# Estimates from a network trained on simulations for known or invented materials (not first-principles results)

With ML-r2SCAN, we obtain for Ti4MoPd2O14 in C2/c (at 300 K) an isotopically pure κph of 5 W/(m·K).

Calculations on Na10Ni3As5Pd2 in Cmcm (temperature: 300) with ML-r2SCAN+rVV10 yield a mean κ_lat at 300 K with no phonon–isotope scattering (r2SCAN phonon BTE) of 1.2 W/(m·K).